Machine-learning estimates, not calculations

{"compound": "ruthenium(0001) on top of V3Sn(111)", "method": "surrogate r²SCAN+rVV10", "work of separation [J/m²]": 5.01}